Values estimated by a neural network for real and hypothetical materials (not calculations)

Within ML-r2SCAN meta-GGA, Sn0.25Co0.11Sb0.18Se0.46 glass (remark: a learned potential made the glass) is found to have a static dielectric constant of 31.9. Within ML-HSE06 on a learned potential's paths, Ni_i migration in NiTiO3 (space group R-3, no. 148) (ion charge: 2, path: the easiest) is found to have a migration barrier of 2.43 eV. Within ML-r²SCAN+rVV10, BiInS2 (space group Cmcm, no. 63) is found to have an energy of formation of -0.48 eV/atom. Within an ML model of the study of a defect (r²SCAN, against HSE06's band edges), the O_i defect in Lu3BiO3 (space group C2/m, no. 12) (remark: further charges may be stable) is found to have a defect's formation energy in mid-gap, under the growth that favours it of 0.18 eV.